Compound; Space group; Case; Method; Defect formation energy [eV]
Zr3SnO2(SbO4)4; C2/m; neutral O vacancy defect, at the O-rich extreme; ML-r2SCAN; 2.9
Zr4V12S5O15; P-6m2; neutral S vacancy defect, at the S-rich extreme; ML-r2SCAN; 4.1
MgIrAu; Imma; neutral Mg vacancy defect, at the Mg-rich extreme; ML-r2SCAN; 2.3
La4Ti5Si4O22; C2/m; neutral O vacancy defect, at the O-rich extreme; ML-r2SCAN; 5.8
CuGaTeS; Cc; neutral S vacancy defect, at the S-rich extreme; ML-r2SCAN; 2.8
Cs3Au3As2; R-3m; neutral As vacancy, As-rich; ML-r2SCAN; 2.8
Hf2BeP; P2_1/m; neutral P vacancy defect, at the P-rich extreme; ML-r2SCAN; 4.8
KPm2Te; I4/mmm; neutral K vacancy defect, at the K-rich extreme; ML-r2SCAN; 0.7
Sc2CoCd2; I4/mmm; neutral Sc vacancy, Sc-rich; ML-r2SCAN; 2.4
Sr8NiPd5; I-4; neutral Ni vacancy, Ni-rich; ML-r2SCAN; -0.1
LaHfN2; R-3m; neutral N vacancy defect, at the N-rich extreme; ML-r2SCAN; 4.1
SrZrN2; P4/nmm; neutral N vacancy defect, at the N-rich extreme; ML-r2SCAN; 3.5
MgZn7O8; Cm; neutral Mg vacancy defect, at the Mg-rich extreme; ML-r2SCAN; 8.7
Rh2CoGe; Fm-3m; neutral Rh vacancy defect, at the Rh-rich extreme; ML-r2SCAN; 0.5
Ir2TaO6; P4_2/mnm; neutral O vacancy defect, at the O-rich extreme; ML-r2SCAN; 3.9
Ca10(C2)(KC4)6; P-3; neutral K vacancy defect, at the K-rich extreme; ML-r2SCAN; 0.9